# Surrogate-model predictions (not simulated directly)

ML-r2SCAN+rVV10 shifted to the HSE06 gap run on Ge3Te2I2 (#12) finished: birefringence at long wavelengths = 0.80
ML-r2SCAN+U run on Sr4MnGa3S12 (#9) finished: permittivity at 633 nm (ε1) = 4.5
ML-r2SCAN+rVV10 run on Cd(NH2)I (#51) finished: Debye temperature = 172 K
ML-r2SCAN with spin–orbit coupling run on ordered K2Mg0.8Zn1.2O3 (#14) finished: r2SCAN gap with the coupling = 2.53 eV
ML-r2SCAN run on MgZn2H6 (P21) finished: vibrational free energy (200 K) = 132.0 meV/atom
ML-HSE06 run on SnV2I6 (#162) finished: estimated least direct gap = 2.73 eV
ML-PBEsol run on BaMg2O3 (#36) finished: Young's modulus = 107 GPa
ML-r2SCAN run on La2Au3Ag4Ga (#115) finished: resistivity times mean free path = 16.3 ×10⁻¹⁶ Ω m²